ML-r2SCAN predicts that FeCo3Si2 in P6/mmm has an unscreened Drude plasma energy of 4.13 eV.
ML-r2SCAN predicts that La₆CoSi₂ in Amm2 has an unscreened Drude plasma energy of 1.88 eV.
ML-r2SCAN gives HfRuCuIn in F4̄3m an unscreened Drude plasma energy of 4.44 eV.
ML-r2SCAN predicts that Sr4FeCu3Bi24 in R-3m has an unscreened Drude plasma energy of 2.79 eV.
ML-r2SCAN predicts that Ag2Au4Zn3 in C2/m has an unscreened Drude plasma energy of 7.74 eV.
ML-r2SCAN predicts that BaScTe₂O₈ in P3̄m1 has an unscreened Drude plasma energy of 1.68 eV.
ML-r2SCAN gives La6Al12Ge2Au7 in Pm an unscreened Drude plasma energy of 2.94 eV.
ML-r2SCAN gives LaNi₂Zn in R3̄m an unscreened Drude plasma energy of 4.15 eV.